| crystal | theory | remark | work of adhesion [J m⁻²] |
|---|---|---|---|
| Sr(OH)2 bilayer | ML-r2SCAN+rVV10 | this method failed a lab check | 0.48 |